A fitted model's guesses for known or invented materials (not simulated directly).

crystal; space group; theory; electron effective mass m* [m_0]
Br₃LuSb; P3̄; ML-r2SCAN+rVV10; 0.93
Ba3V2S8; Cmcm; ML-HSE06 with spin-orbit coupling where it matters, over all directions; 1.69
As₄GeTe₇; P3̄m1; ML-r2SCAN+rVV10; 0.165
AsP₄Sr; P2₁/m; ML-r²SCAN; 0.59
As₂Ba₄Mg₂₁Mn₇S₂₉; I2₁2₁2₁; ML-r2SCAN+rVV10; 2.44
CuGeScSe₃; Cmcm; ML-r²SCAN; 0.50
NaTl2IrF6; Fm-3m; ML-r²SCAN; 0.57
BiHMo₂O₈; I4̄; ML-r²SCAN; 1.88
CsTlPbS₂ (cesium thallium lead sulfide); C2/m; ML-r2SCAN+rVV10; 0.43
Br₄I₁₂RhTb₇Zr; P2₁2₁2; ML-r2SCAN+rVV10; 2.8
C₁₀H₈BrN₃O₂; P1̄; ML-r²SCAN; 6.9
C₁₂H₃₂CuF₂N₄O₄; P1̄; ML-r2SCAN+rVV10; 38
RbSnF₃ (rubidium tin fluoride); P1̄; ML-r²SCAN; 1.04
Zn2AuSbO6; Cccm; ML-r2SCAN+rVV10; 1.08
Sb3P9O16F4; P-1; ML-r²SCAN; 3.5
BCsO₂; R3̄c; ML-r²SCAN; 0.50